formula	space group	case	method	remark	result
Cd3Mn2O7	#139	-	ML-r2SCAN+U	-	hole mass 1.96 m_e
a-SiO0.8N0.8/ML MoSe2 interface	-	-	ML-r2SCAN with hybrid band edges	a learned potential made the glass; this method failed a lab check	electron barrier 2.07 eV
Ac2CaMnO6	C2/m	-	ML-r2SCAN+U	-	mean electron mass 1.71 m_e
CuBa2(VO4)2 (-111) surface	#2	from the bulk band edges	ML-DFT-r2SCAN	-	ionization energy 6.09 eV
KMoO2F3	#74	-	ML-DFT-r2SCAN	-	shear modulus 13.0 GPa
NaAgCeS3	#11	-	ML-r2SCAN+rVV10	-	hole mass 2.29 m_e
Nb(100) (Im-3m)/BiAlO3(11-20) (R3c) stack	-	-	ML-r2SCAN+rVV10 with HSE06 band edges	this method failed a lab check	electron barrier 0.81 eV
Ca2SiB2S7	#82	-	ML-DFT-r2SCAN	-	static permittivity 12.2